Values estimated by a neural network for known or invented materials (not first-principles results).

formula; space group; system; functional; remark; result
Ti3TaN2; Cmcm; -; ML-LDA; -; bulk modulus 247 GPa
K2OsO4; Pbam; -; ML-G0W0 with spin-orbit coupling; -; estimated band gap 2.34 eV
SrSiC3; P6/mmm; -; ML-r²SCAN; -; shear modulus 70 GPa
CaZrO3; Pnma; nitrogen in an interstitial position; an ML model of the study of a defect (r2SCAN, against HSE06's band edges); further charges may be stable; defect's formation energy in mid-gap, under the growth that favours it 5.26 eV